Machine-learning estimates (not simulated directly):

At the ML-r2SCAN level, La2Au6Sn3 (P-62m, hexagonal) shows a hyperbolic window width of 0.000 eV.

At the ML-r2SCAN level, GaAu4B4 (P42/nmc, tetragonal) shows a hyperbolic window width of 0.000 eV.

At the ML-r2SCAN level, BaY3Mg4 (Pmmm, orthorhombic) shows a hyperbolic window width of 0.000 eV.

According to ML-r2SCAN+rVV10, Sr2Sc8Zn7P2Pb14 (P-1, triclinic) has a hyperbolic window width of 0.000 eV.

At the ML-r2SCAN level, La2Ru2Nb2C (C2/m, monoclinic) shows a hyperbolic window width of 0.000 eV.

According to ML-r2SCAN+rVV10, CaInSn2Te4 (P2/m, monoclinic) has a hyperbolic window width of 0.000 eV.

According to ML-r2SCAN, La2Rh2Ga3 (C2/m, monoclinic) has a hyperbolic window width of 0.000 eV.

According to ML-r2SCAN, LaMg2Pt2 (P4/mbm, tetragonal) has a hyperbolic window width of 0.000 eV.

At the ML-r2SCAN+rVV10 level, Ba2RhPd (P63/mmc, hexagonal) shows a hyperbolic window width of 0.000 eV.

At the ML-r2SCAN level, La3Zn4Al2 (C2/m, monoclinic) shows a hyperbolic window width of 0.000 eV.

At the ML-r2SCAN level, MoFeC (Pnma, orthorhombic) shows a hyperbolic window width of 0.000 eV.

At the ML-r2SCAN+rVV10 level, BaY10InTe6Pd2Se3 (P3m1, trigonal) shows a hyperbolic window width of 0.000 eV.

At the ML-r2SCAN level, CaLa3Ir8 (R3m) shows a hyperbolic window width of 0.000 eV.

At the ML-r2SCAN level, CaTi2B9Ir6Rh (Cmmm, orthorhombic) shows a hyperbolic window width of 0.000 eV.

At the ML-r2SCAN level, Ca2Al4S3O2 (I4/mmm, tetragonal) shows a hyperbolic window width of 0.450 eV.

At the ML-r2SCAN level, BaInPd2 (Pmmn, orthorhombic) shows a hyperbolic window width of 0.089 eV.

According to ML-r2SCAN+rVV10, MgSrCu3 (P3m1, trigonal) has a hyperbolic window width of 0.000 eV.

According to ML-r2SCAN, LaAu3Zn3 (R-3, rhombohedral) has a hyperbolic window width of 0.000 eV.

At the ML-r2SCAN level, Sc2AsS (R-3m) shows a hyperbolic window width of 0.000 eV.

At the ML-r2SCAN level, Am2ZrBi2Os2O7 (P4/mmm, tetragonal) shows a hyperbolic window width of 0.254 eV.

According to ML-r2SCAN, AuCo2Pd (P4/mmm, tetragonal) has a hyperbolic window width of 0.000 eV.

According to ML-r2SCAN, Y3Mg3PtAl2 (P-62m, hexagonal) has a hyperbolic window width of 0.000 eV.

According to ML-r2SCAN, MnSnS2 (Pmm2, orthorhombic) has a hyperbolic window width of 0.389 eV.

At the ML-r2SCAN level, Ca2Sb4P3O2 (I4/mmm, tetragonal) shows a hyperbolic window width of 0.763 eV.